Estimated by a model fitted to DFT

Task: estimate the ML-predicted HSE06 result for a nearest-neighbor pair of a Ni interstitial and Ag at a Zn site in wurtzite ZnO.
Answer: charge-conserving binding energy for Ag_Zn(0) + Ni_i(+1) → Ag_Zn–Ni_i(+1) 1.31 eV

Task: estimate the ML-predicted HSE06 result for substitutional Y on the Al site as a nearest neighbour of Be at a site normally held by Al in sapphire (Al2O3).
Answer: binding energy (attraction positive) for Be_Al(+1) + Y_Al(0) → Be_Al–Y_Al(+1) 0.7 eV

Q: What does ML-HSE06 give for the In_Ga-V_N complex in wurtzite GaN in P63mc (remark: shallow levels aren't counted)?
A: The (+3/+2) level measured from the valence band maximum is 0.16 eV.

Task: estimate the estimated HSE06 result for Se at an O site beside an In atom occupying a Hf site in monoclinic HfO2 in P21/c (remark: shallow levels aren't counted).
Answer: +5/+3 level, VBM-referenced 0.94 eV

Q: What does ML-predicted HSE06 give for La in place of one In atom paired with a Cr_i interstitial in bixbyite In2O3 (remark: shallow levels aren't counted)?
A: The energy of the +2/+1 transition below the conduction band bottom is 0.46 eV.

Q: What does ML-predicted HSE06 give for a nearest-neighbor pair of a N atom at an interstitial site and a Cd atom occupying a Si site in 4H-SiC in P63mc?
A: The reaction energy gain for Cd_Si(-1) + N_i(+1) → Cd_Si–N_i(0) is 1.76 eV.

Q: What does ML-estimated HSE06 give for one Li atom in place of a host Ga atom directly beside the Be_Ga substitutional defect in zinc-blende GaAs (remark: shallow levels aren't counted)?
A: The transition level above valence band (0/-1) is 0.1 eV.

Q: What does ML-HSE06 give for Ge-site Sb with an adjacent Ge vacancy in charge state 0 in Ge (diamond-cubic)?
A: The activation energy for migration is 0.92 eV.

Q: What does ML-estimated HSE06 give for In on Zn's site next to Mo on Zn's site in sphalerite ZnSe (remark: shallow levels aren't counted)?
A: The +2/+1 level below the conduction band minimum is 1.45 eV.

Q: What does ML-predicted HSE06 give for the Ge_Ga-K_Ga pair in β-Ga2O3 (remark: shallow levels aren't counted)?
A: The +2/+1 thermodynamic level (from VBM) is 0.41 eV.

Q: What does estimated HSE06 give for the nearest-neighbour pair of an interstitial Mn atom and the As-on-Si substitution in silicon (remark: shallow levels aren't counted)?
A: The ε(+2/+1) − E_V is 0.58 eV.

Task: estimate the ML-predicted HSE06 result for the As_N-Mn_Al complex in wurtzite AlN (remark: shallow levels aren't counted).
Answer: transition level below conduction band (0/-1) 2.59 eV